Calculated results with some random noise added

A nearest-neighbor H_i–S_N pair in c-BN was studied in approximate HSE (remark: S_N–H_i(+2) is lower with its parts further apart), where its transition level (2+/0) above Ev equals 2.84 eV.
A nearest-neighbor N_i–N_i pair in AlN was studied in approximate HSE, where its acceptor level (0/1−) above Ev equals 3.73 eV.
A nearest-neighbor Va_Te–Cl_Te pair in CdTe was studied in approximate HSE (remark: the host may rearrange around Cl_Te–v_Te(+1); the host may rearrange around Cl_Te–v_Te(-1)), where its transition level (1+/1−) above Ev equals 0.89 eV.
A nearest-neighbor Ti_Mg–Li_Mg pair in MgO was studied in approximate HSE, where its donor level (1+/0) above Ev equals 4.1 eV.
A nearest-neighbor Si_As–Be_B pair in cubic BAs was studied in approximate HSE, where its double acceptor level (1−/2−) above Ev equals 0.98 eV.
A nearest-neighbor Va_N–Al_Si pair in orthorhombic Si2N2O (Cmc2_1) was studied in approximate HSE (remark: Al_Si–v_N can rearrange into a lower defect), where its double acceptor level (1−/2−) above Ev equals 4.94 eV.
A nearest-neighbor S_O–Li_Ga pair in β-Ga2O3 was studied in approximate HSE, where its transition level (2+/0) above Ev equals 2.18 eV.
A nearest-neighbor Va_O–Va_O pair in orthorhombic HfO2 (Pca2_1) was studied in approximate HSE, where its double donor level (2+/1+) above Ev equals 3.82 eV.